Cd2MgNa15O18 (space group C2/m, #12) | ML-r2SCAN | second-order elastic constant C66 35 GPa
InAc2Ge2 (space group P4/mbm, #127) | ML-r2SCAN | second-order elastic constant C66 35 GPa
TiAl2FeO6 (space group P1, #1) | ML-r2SCAN+U | second-order elastic constant C66 108 GPa
Sr2CaTaO6 (space group P21/c) | ML-r2SCAN | second-order elastic constant C66 59 GPa
FeSi6Ni2 (space group C2/m, #12) | ML-r2SCAN | second-order elastic constant C66 101 GPa
CrGa3SiPt3Rh4 (space group Cmcm, #63) | ML-r2SCAN | second-order elastic constant C66 73 GPa
Ru3Co2Ga6Ca4Ba10 (space group P1, #1) | ML-r2SCAN | second-order elastic constant C66 13 GPa
CuLa4 (space group I4/m, #87) | ML-r2SCAN | second-order elastic constant C66 17 GPa
Nd2Ni2Ru (space group Immm) | ML-r2SCAN | second-order elastic constant C66 35 GPa
Au3Mg5 (space group I4/mcm, #140) | ML-r2SCAN | second-order elastic constant C66 36 GPa
PdCoZr4P2 (space group Pm, #6) | ML-r2SCAN | second-order elastic constant C66 94 GPa
Ga5Rh6Sc (space group Cmmm, #65) | ML-r2SCAN | second-order elastic constant C66 70 GPa